README: all listed values are machine-learned estimates of what the stated method would give and should not be cited as calculations or measurements. Some random noise has been added.

The work of separation (relaxed, with the impurity staying on whichever surface gives the lower energy) obtained with estimated r²SCAN for a layer of Al(111) on a substrate of Al-ended AlB2(0001) with H at a dose of 4.3e14 cm^-2 sandwiched between them (remark: not checked against measurements) is 1.3 J m⁻².
In estimated HSE, the pairing energy for neutral pair from neutral constituents (energy released on pairing) associated with Sr on Si's site next to interstitial Li in 3C-SiC (F-43m) is 1.64 eV.
The value we adopt for the estimated HSE binding energy (positive if they attract) (between neutral defects) of Bi on N's site next to interstitial Ag in beta-Si3N4 (P63/m) is -0.6 eV.
In the case of the Ta<sub>i</sub>–B<sub>i</sub> center in elemental silicon, the binding energy E<sub>b</sub> (neutral pair from neutral constituents, positive = bound) from estimated HSE is 1.93 eV.
In this work, the binding energy (positive if they attract) (between neutral defects) for Ru on In's site next to interstitial Nb in bixbyite In2O3 (Ia-3) at the estimated HSE level is about 2.73 eV.
Evaluating the pair binding energy (positive = bound) for neutral pair from neutral constituents for Te on Ge's site next to interstitial Hf in diamond-cubic Ge (Fd-3m) with estimated HSE gives about 0.9 eV.
If estimated HSE is used for a complex of a Se-site vacancy and an interstitial Au atom in ZnSe, the resulting binding energy of the complex (positive = bound) for neutral defects is about 4.3 eV.
For a system consisting of a single Mg atom replacing Si sitting between the Gd film and the SiGe(001) surface (remark: an idealized interface), the estimated r²SCAN segregation energy (best interface site versus semiconductor bulk, negative values favour pile-up) is -2.2 eV.
The estimated r2SCAN+rVV10 functional places the work of separation (relaxed, with the impurity staying on whichever surface gives the lower energy) for HfSi(210) coated with Nb(110), with Cl impurities at 1.2e15 cm⁻² at the boundary (remark: this method has passed no lab check, and failed one on pairs that react) at 1.0 J m⁻².
For an interface between Al0.9Mg0.1O1.45 and SiGe(001) containing one Al atom in an interstitial position (remark: an idealized interface; a learned potential made the glass), the best-site segregation energy (interface minus semiconductor interior) at the estimated r²SCAN level of theory is -2.8 eV.
In this work, the relaxed interfacial work of separation for an overlayer of Sn(100) on β-gallia-type Al2O3(100) with Ti at a coverage of 0.80 ML at the buried interface (remark: not checked against measurements) at the estimated r²SCAN level is 0.3 J m⁻².
The entry for the Ti(0001)-on-WC-ended W2C(110) interface carrying Mg impurities at 2.5e14 cm⁻² (remark: this method has passed no lab check, and failed one on pairs that react) records the estimated r2SCAN+rVV10 impurity-modified work of separation as about 4.81 J m⁻².
For an interface between Os and SiGe(001) containing the Li interstitial (remark: an idealized interface), we find the estimated r²SCAN segregation energy (final minus initial energy as the dopant leaves the semiconductor interior for the best interface site) to be about -0.8 eV.
What does estimated r²SCAN give for the relaxed work of separation of W(110) bonded to baddeleyite-type HfO2(001) with 8.8 atoms/nm² of Cl in between (remark: not checked against measurements)? 0.0 J m⁻².
For the W_i-Ca_Ge associate in diamond-cubic Ge, estimated HSE gives the binding energy of the complex for neutral defects (energy cost of separating the pair) as 2.3 eV.
For the neutral-pair binding energy for 1L MoTe2 with the La_Te substitutional defect sitting right next to C at a site normally held by Te, the estimated HSE value is 0.55 eV.
